Calculated results with some random noise added

zinc-blende CdTe (F-43m), Ga on Cd's site next to In on Cd's site
functional: approximate HSE06
binding energy evaluated at mid-gap: -0.29 eV

monoclinic Ga2O3, In on Ga's site next to S on O's site
functional: approximate HSE06
remark: In_Ga–S_O(+4) may not be converged
transition level above valence band (+4/+2): 0.78 eV

monoclinic HfO2, single O vacancy and a single F atom replacing O on neighbouring sites
functional: approximate HSE06
fixed-charge binding energy (q = -2): 0.43 eV

beta-Si3N4, Si substituting for N paired with one Al atom in place of a host Si atom at nearest-neighbour distance
functional: approximate HSE06
transition level above valence band (0/-2): 4.09 eV

4H-SiC (P63mc), Ga_Si-Mg_Si complex
functional: approximate HSE06
defect-pair binding energy for Ga_Si(-1) + Mg_Si(-1) → Ga_Si–Mg_Si(-2): -0.05 eV

alpha-quartz SiO2 (P3221), P on Si's site next to Sn on Si's site
functional: approximate HSE06
remark: the host may rearrange around P_Si–Sn_Si(-1)
fixed-charge binding energy (q = -1): 2.42 eV

C (Fd-3m), Be_C-H_i complex
functional: approximate HSE06
binding energy of the complex formed via Be_C(-1) + H_i(+1) → Be_C–H_i(0): 3.54 eV

YOF, interstitially diffusing Pt, q = 0, rhombohedral
functional: approximate r2SCAN
migration enthalpy (within the (0 0 1) plane): 1.61 eV

Si2N2O, Pd interstitial in the +1 charge state, orthorhombic, unpaired electrons: 1
functional: approximate r2SCAN
migration barrier (along [0 0 1]): 0.28 eV

α-Al2O3, O interstitial and Ge at a site normally held by Al side by side
functional: approximate HSE06
defect-pair binding energy for Ge_Al(+1) + O_i(0) → Ge_Al–O_i(+1): 0.04 eV

wurtzite AlN, complex of Zr substituting for Al and a vacancy left by a missing N atom at nearest-neighbour separation
functional: approximate HSE06
transition level above valence band (+2/+1): 2.67 eV

InP (F-43m), antimony migration by the interstitial mechanism, zinc-blende, charge +1
functional: approximate r2SCAN
migration barrier (in all three dimensions): 0.96 eV

cubic GaAs, Cu on Ga's site next to Si on As's site
functional: approximate HSE06
remark: Cu_Ga–Si_As can rearrange into a lower defect
fixed-charge binding energy (q = -2): -0.12 eV

GeO2, Hf(i) carrying total charge +4, rutile
functional: approximate HSE06
remark: In r2SCAN a form with the displaced host atom further from the guest, or the host further rearranged, lies up to 0.7 eV below the lowest compact form
diffusion barrier (along [0 0 1]): 2.01 eV

MgO (Fm-3m), Sn migration by the interstitial mechanism, rock-salt, charge +2
functional: approximate r2SCAN
kinetic barrier to long-range diffusion (in all three dimensions): 2.04 eV

InGaZnO4 (P2/m), complex of Sn substituting for Ga and a W_In substitution, an ordered alloy
functional: approximate HSE06
remark: Sn_Ga–W_In(+4) can rearrange into a lower defect; Sn_Ga–W_In(+4) may not be converged; W_In(+3) may not be converged
charge-conserving binding energy for Sn_Ga(+1) + W_In(+3) → Sn_Ga–W_In(+4): -0.92 eV

hexagonal La2O3 (P-3m1), N substituting for O next to N in place of one O atom
functional: approximate HSE06
remark: a level of N_O–N_O may be missing
+2/-2 level relative to the VBM: 2.81 eV

wurtzite ZnO (P63mc), F_O-Si_Zn pair
functional: approximate HSE06
binding energy for all-neutral constituents: -1.05 eV

zinc-blende BAs, diffusing La interstitials carrying total charge +3
functional: approximate HSE06
remark: r2SCAN's barrier changed by -0.31 eV from the smaller supercell to the larger, so it may not be converged in the cell's size; The final single points moved r2SCAN's barrier by +0.19 eV, so it depends on the k-points, or on which electronic state a run finds
diffusion barrier (in all three dimensions): 2.36 eV

wurtzite BeO, +2 state of diffusing Mg interstitials
functional: approximate HSE06
remark: In r2SCAN a form with the displaced host atom further from the guest, or the host further rearranged, lies up to 0.2 eV below the lowest compact form
migration energy (within the (0 0 1) plane): 0.82 eV

monoclinic ZrO2, complex of Ta on the Zr site and the O vacancy
functional: approximate HSE06
complex binding energy for total charge +3: -0.12 eV

HfZrO4 (Pc), first-neighbour pair formed by interstitial H and Sc occupying one Hf site, an ordered alloy
functional: approximate HSE06
thermodynamic +1/0 level above the valence band: 0.36 eV

wurtzite GaN, Cd on Ga's site next to interstitial H
functional: approximate HSE06
equilibrium binding energy at mid-gap: 1.42 eV

bixbyite In2O3 (Ia-3), nitrogen substituting for oxygen beside aluminum at an indium site
functional: approximate HSE06
position of the +2/+1 level above the VBM: 1.63 eV